Estimated by a model fitted to DFT

[ML-HSE06] 4H-SiC, Sc substituting for Si directly beside Zn on the Si sublattice: binding energy at E_F = the valence band's top = 0.31 eV
[ML-predicted HSE06] β-Ga2O3 [C2/m], Hf_Ga substitutional defect adjacent to Ni at an interstitial site: binding energy of the complex formed via Hf_Ga(+1) + Ni_i(0) → Hf_Ga–Ni_i(+1) = 0.05 eV
[ML-HSE06] HfZrO4 [Pc], Sr at a site normally held by Hf and Li on the Zr sublattice on neighbouring sites, an ordered alloy: stabilization energy of the pair in Li_Zr(-1) + Sr_Hf(0) → Li_Zr–Sr_Hf(-1) = 1.68 eV
[ML-HSE06] ferroelectric orthorhombic HfO2, first-neighbour pair formed by substitutional Se on the O site and an empty Hf lattice site: binding energy of the 0 complex = 5.43 eV
[ML-HSE06] CuAu-I ordered InGaAs2 [P-4m2], Hf on In's site next to Re on Ga's site, an ordered alloy: binding energy for all-neutral constituents = 0.13 eV
[ML-estimated HSE06] wurtzite GaN, single Cu interstitial next to an interstitial N atom: binding energy for E_F pinned at mid-gap = 0.44 eV
[ML-estimated HSE06] α-quartz SiO2, one Ca atom in place of a host Si atom with one Hf atom in place of a host Si atom as its nearest neighbour: binding energy (positive if they attract) (Ca_Si(+1) + Hf_Si(0) → Ca_Si–Hf_Si(+1)) = 0.71 eV
[ML-estimated HSE06] B4 ZnO, Zr substituting for Zn in the first coordination shell of F on the O sublattice: binding energy when E_F lies at mid-gap = -1.17 eV
[ML-predicted HSE06] zinc-blende GaAs [F-43m], As substituting for Ga immediately neighbouring the Al_Ga substitutional defect: pair binding energy for a Fermi level at the valence band's top = -0.01 eV
[ML-HSE06] alpha-Al2O3, nearest-neighbor pair of interstitial H and a Be_Al substitution: binding energy (positive if they attract) (Fermi level at mid-gap) = 1.23 eV
[surrogate HSE06] fluorite CaF2, Y_Ca substitutional defect next to the Sr-on-Ca substitution: binding energy of the complex formed via Sr_Ca(0) + Y_Ca(+1) → Sr_Ca–Y_Ca(+1) = 0.11 eV
[ML-predicted HSE06] zircon, ZrSiO4, nearest-neighbour pair of the Mn-on-Zr substitution and one C atom in place of a host Si atom: complex binding energy for total charge +1 = 0.5 eV